Surrogate-model predictions

compound; theory; remark; work of separation [J/m²]
orthorhombic LaGaO₃(110) covered by cubic SrPd₂(111); ML-estimated r2SCAN+rVV10; this method failed a lab check: work of separation; 1.68
monoclinic Cu₆Sn₅(001) covered by rhombohedral PdCoO₂(01-15); ML-estimated r2SCAN+rVV10; -; 2.44
cubic SrSe(100) covered by rhombohedral IrF₃(10-11); ML-estimated r2SCAN+rVV10; -; 1.52
Pm-3n Nb3Au(110) on R-3m RbTbSe2(0001); ML-estimated r2SCAN+rVV10; this method failed a lab check: work of separation; 0.6
trigonal La₂O₂S(01-11) covered by orthorhombic CsPbBr₃(010); ML-estimated r2SCAN+rVV10; -; 0.64
hexagonal Pt₂B(0001) covered by hexagonal Zr(0001); ML-estimated r2SCAN+rVV10; -; 4.92
Y(0001) on top of Mo-terminated SrMoO₃(001); ML-estimated r2SCAN+rVV10; this method has passed no lab check, and failed one on pairs that react; 2.85
polar orthorhombic ZrO₂(100) covered by cubic MgPd(100); ML-estimated r2SCAN+rVV10; this method failed a lab check: work of separation; 1.46
orthorhombic K₂SO₄(001) covered by α-Al(100); ML-estimated r2SCAN+rVV10; this method failed a lab check: work of separation; 0.24
Pm-3n Mo3Ge(100) on P4/mmm TiAl(001); ML-estimated r2SCAN+rVV10; -; 4.61
orthorhombic Si₂N₂O(110) covered by monoclinic Ta₆S(001); ML-estimated r2SCAN+rVV10; this method failed a lab check: work of separation; 3.16
hexagonal MgTe(10-10) covered by cubic Yb(111); ML-estimated r2SCAN+rVV10; this method failed a lab check: work of separation; 0.87
tetragonal ZrH₂(101) covered by hexagonal Ru₇B₃(10-10); ML-estimated r2SCAN+rVV10; -; 3.62
La(111) on AlPO4(10−12) (berlinite structure); ML-estimated r2SCAN+rVV10; this method failed a lab check: a work of adhesion's change between two substrates; 1.73
NaCl-type InTe(100) covered by A15 W(100); ML-estimated r2SCAN+rVV10; -; 2.33
P63/mmc Lu(0001) on R-3m KYS2(0001); ML-estimated r2SCAN+rVV10; this method failed a lab check: work of separation; 0.23
K(110) on top of WB(112); ML-estimated r2SCAN+rVV10; this method has passed no lab check, and failed one on pairs that react; 1.22
trigonal Tm₂O₂S(0001) covered by tetragonal TaO₂(100); ML-estimated r2SCAN+rVV10; this method failed a lab check: work of separation; 1.6
cubic BeS(100) covered by tetragonal PbF₄(001); ML-estimated r2SCAN+rVV10; -; 1.63
hexagonal CdSe(10-10) covered by hexagonal Zn(0001); ML-estimated r2SCAN+rVV10; this method failed a lab check: work of separation; 0.62
Fdd2 Y3Ge5(011) on Cmce Ga(111); ML-estimated r2SCAN+rVV10; -; 1.51
P-3m1 La2O3(0001) on R-3m GeSb2Te4(0001); ML-estimated r2SCAN+rVV10; -; 0.28
rhombohedral Ba₃Nb₂O₈(0001) covered by trigonal Sc₂C(0001); ML-estimated r2SCAN+rVV10; this method failed a lab check: work of separation; 0.63
P-3m1 Co2AlSi2(11-20) on P-4m2 Ga2AsP(100) [zincblende (110)]; ML-estimated r2SCAN+rVV10; this method failed a lab check: work of separation; 1.87
cubic Nb₃Al₂C(100) covered by cubic PdCu₃(100); ML-estimated r2SCAN+rVV10; -; 3.83
P63/mmc Tl(10-11) on R-3m TlBiTe2(01-12); ML-estimated r2SCAN+rVV10; this method failed a lab check: work of separation; 0.63
tetragonal Ga₂Te₅(100) covered by monoclinic GeS₂(001); ML-estimated r2SCAN+rVV10; -; 0.17
face-centered cubic Rh(110) covered by tetragonal NbRu(101); ML-estimated r2SCAN+rVV10; -; 5.18
t-ZrO₂(100) covered by cubic Laves phase YRh₂(110); ML-estimated r2SCAN+rVV10; this method failed a lab check: work of separation; 1.98
Pmmn RuB2(100) on F-43m InSb(110); ML-estimated r2SCAN+rVV10; this method failed a lab check: work of separation; 1.35
tetragonal NdOBr(001) covered by tetragonal CoPt(001); ML-estimated r2SCAN+rVV10; this method failed a lab check: work of separation; 0.6
L12 Ni₃Si(100) covered by tetragonal Ti₄O₅(001); ML-estimated r2SCAN+rVV10; -; 3.19